Estimates from a network trained on simulations for materials that may not exist (not first-principles results).

ML-DFT-r2SCAN gives V2PdBa2O8 (C2/m, no. 12) (remark: without LO-TO splitting) an ω_max(Γ) of 909 cm^-1.
ML-HSEsol predicts that BaTeSe3 (Pnma, no. 62) (remark: without LO-TO splitting) has an ω_max(Γ) of 243 cm^-1.
ML-r2SCAN+rVV10 gives C15H12BrFN2O4 (P1, no. 1) (remark: without LO-TO splitting) an ω_max(Γ) of 3203 cm^-1.
ML-r2SCAN+rVV10 gives Bi3YTe6 (P21/m, no. 11) (remark: without LO-TO splitting) an ω_max(Γ) of 163 cm^-1.
ML-r2SCAN+rVV10 predicts that KAs4O6Br (P6/mmm, no. 191) (remark: without LO-TO splitting) has an ω_max(Γ) of 816 cm^-1.
ML-DFT-r2SCAN gives Al4In2Ba6O15 (Cc, no. 9) (remark: without LO-TO splitting) an ω_max(Γ) of 845 cm^-1.
ML-r2SCAN+rVV10 predicts that Dy7ThTl7Te14Pb2S4 (P-1, no. 2) (remark: without LO-TO splitting) has an ω_max(Γ) of 259 cm^-1.
ML-r2SCAN+rVV10 gives calcium diiodide (P-3m1, no. 164) (remark: without LO-TO splitting) an ω_max(Γ) of 205 cm^-1.
ML-DFT-r2SCAN predicts that ordered Mo1.5W1.5C2 (P4/mbm, no. 127) (remark: without LO-TO splitting) has an ω_max(Γ) of 698 cm^-1.
ML-r2SCAN+rVV10 gives Zn4Mg3SiAs8 (P1, no. 1) (remark: without LO-TO splitting) an ω_max(Γ) of 376 cm^-1.
ML-DFT-r2SCAN predicts that Ag2EuSiS4 (I222, no. 23) (remark: without LO-TO splitting) has an ω_max(Γ) of 519 cm^-1.
ML-r2SCAN+U predicts that CuAgF3 (Cmcm, no. 63) (remark: without LO-TO splitting) has an ω_max(Γ) of 490 cm^-1.
ML-DFT-r2SCAN gives In2Zn4Sr2As3P3 (C2/m, no. 12) (remark: without LO-TO splitting) an ω_max(Γ) of 308 cm^-1.
ML-DFT-r2SCAN gives Ni2MgO3 (R3m, no. 160) (remark: without LO-TO splitting) an ω_max(Γ) of 580 cm^-1.
ML-DFT-r2SCAN gives Ba4Si2B10N4O17 (P-1, no. 2) (remark: without LO-TO splitting) an ω_max(Γ) of 1522 cm^-1.
ML-PBE0 predicts that Sc2LuLaO6 (C2/m, no. 12) (remark: without LO-TO splitting) has an ω_max(Γ) of 658 cm^-1.